Approximate values from a learned model for materials that may not exist (not simulated directly).

ML-r2SCAN run on TmMg3Au2 (space group Pmc21) finished: ΔEf = -0.63 eV/atom